Estimates, from a fitted model

Each compound, then its ML-estimated elastic constant C44 [GPa]
KInF$_{4}$: 16.3
Fe$_{0.11}$Ni$_{0.89}$: 128
Cr0.8Al0.2: 102
BaMg$_{0.39}$Nb$_{0.61}$O$_{3}$: 86
V$_{3}$Sb$_{7}$ (Im$\bar{3}$m): 31.4
Cr$_{0.8}$Ti$_{0.2}$: 90
Br$_{4}$Rb$_{2}$Sr: 4.96
SrC: 7.5
K$_{2}$Ni$_{3}$H$_{2}$C$_{3}$O$_{11}$: 24.9
GaCo$_{3}$: 91
Sc20Ru11: 25.6
Cs$_{2}$TbNaCl$_{6}$: 9.4
Na$_{6}$FeO$_{4}$: 23.8
GeTe$_{0.9}$Se$_{0.1}$ (R3m): 33.4
BeAl3Tl3Zn2Se9: 17.0
Rb$_{8}$BaPd$_{4}$Br$_{18}$Cl$_{6}$: 9.1
Fe2Ni0.5Co0.5: 109
Sr0.1Mn0.9O0.91: 66
Ca0.68Fe0.32O: 69
CeGePd$_{3}$: 41.7
Al$_{5}$Fe$_{4}$Ni: 121
F$_{2}$: 1.66
Mo$_{3}$Se$_{4.27}$S$_{2.73}$: 19.6
K$_{4}$PbSe$_{3}$: 8.1